CsNaOsO4 (I-4), T/K = 300; ML-r2SCAN; κ_L (isotopically pure) 0.7 W/(m·K)
CsYMgCl6 (P312); ML-r²SCAN+rVV10; κ_L (avg., isotopically pure, 300 K, r2SCAN-BTE) 0.8 W/(m·K)
As3IrN2O6 (Cc), temperature: 300; ML-r2SCAN; κ_L (avg., isotopically pure, 300 K, r2SCAN-BTE) 4 W/(m·K)
PbFCl-type GdOCl, T/K = 300; ML-r²SCAN+rVV10; κ_L (isotopically pure) 6 W/(m·K)
BaGa2GeTe5 (Ima2), T/K = 300; ML-r²SCAN+rVV10; κ_L (isotopically pure) 0.6 W/(m·K)
Ga3Sc5O12 (Cm), temperature: 300; ML-r2SCAN; κ_L (avg., isotopically pure, 300 K, r2SCAN-BTE) 13 W/(m·K)
Li13I17 (Fmm2), T/K = 300; ML-r2SCAN; κ_L (isotopically pure) 0.4 W/(m·K)
NaBe2AlGe4S8Cl8 (C2); ML-r2SCAN; κ_L (avg., isotopically pure, 300 K, r2SCAN-BTE) 0.5 W/(m·K)
NaYSe2 (R-3m), temperature: 300; ML-r2SCAN; κ_L (avg., isotopically pure, 300 K, r2SCAN-BTE) 4 W/(m·K)
IrSiTe (P21/c), T/K = 300; ML-r2SCAN; κ_L (isotopically pure) 27 W/(m·K)
CaHfS3 (Pnma); ML-r²SCAN+rVV10; κ_L (avg., isotopically pure, 300 K, r2SCAN-BTE) 2.7 W/(m·K)
Ba3SnTe4 (P4/mmm); ML-r2SCAN; κ_L (avg., isotopically pure, 300 K, r2SCAN-BTE) 1.5 W/(m·K)
AgZnCuF6 (C2/c), T/K = 300; ML-r2SCAN; κ_L (isotopically pure) 2.2 W/(m·K)
BaCl2 (Pmma), at 300 K; ML-r²SCAN+rVV10; κ_L (isotopically pure) 1.3 W/(m·K)
Cs2Bi2ZnS5 (Pnma), T/K = 300; ML-r²SCAN+rVV10; κ_L (isotopically pure) 0.9 W/(m·K)
CdSiN2 (Pna21); ML-r2SCAN; κ_L (avg., isotopically pure, 300 K, r2SCAN-BTE) 27 W/(m·K)
SrCa2Ge3O9 (P-1), at 300 K; ML-r2SCAN; κ_L (isotopically pure) 2.4 W/(m·K)
CaBeZnN2 (I4mm), T/K = 300; ML-r2SCAN; κ_L (isotopically pure) 10 W/(m·K)
C11H11CdN3O8 (P-1); ML-r²SCAN+rVV10; κ_L (avg., isotopically pure, 300 K, r2SCAN-BTE) 1.5 W/(m·K)
CaCuSF (P4/nmm), T/K = 300; ML-r2SCAN; κ_L (isotopically pure) 2.1 W/(m·K)
HgGaIrS4 (Imma), temperature: 300; ML-r2SCAN; κ_L (avg., isotopically pure, 300 K, r2SCAN-BTE) 3 W/(m·K)
Ho2SiO4Te (Pbcm); ML-r2SCAN; κ_L (avg., isotopically pure, 300 K, r2SCAN-BTE) 2.7 W/(m·K)
LiAl2NbO6 (P21/c); ML-r2SCAN; κ_L (avg., isotopically pure, 300 K, r2SCAN-BTE) 4 W/(m·K)
Mg2MnWO6 (P-1), temperature: 300; ML-r2SCAN; κ_L (avg., isotopically pure, 300 K, r2SCAN-BTE) 5 W/(m·K)
NaErZr6Se3S17 (P21); ML-r2SCAN; κ_L (avg., isotopically pure, 300 K, r2SCAN-BTE) 1.9 W/(m·K)
Rb2MoOCl5 (I4mm), at 300 K; ML-r²SCAN+U; κ_L (isotopically pure) 0.6 W/(m·K)
La6Y4Hf3Ni3O23 (P-1); ML-r2SCAN; κ_L (avg., isotopically pure, 300 K, r2SCAN-BTE) 2.8 W/(m·K)
K2BeNb2O7 (P-421m); ML-r2SCAN; κ_L (avg., isotopically pure, 300 K, r2SCAN-BTE) 1.8 W/(m·K)
Zn3Sb2 (Ia-3), at 300 K; ML-r2SCAN; κ_L (isotopically pure) 1.2 W/(m·K)
ordered K1.5Na0.5CeO3 (C2/m), T/K = 300; ML-r²SCAN+U; κ_L (isotopically pure) 3.0 W/(m·K)
NiMgS2 (P3m1); ML-r2SCAN; κ_L (avg., isotopically pure, 300 K, r2SCAN-BTE) 10 W/(m·K)
LiAgSnF6 (P21/c), T/K = 300; ML-r2SCAN; κ_L (isotopically pure) 0.9 W/(m·K)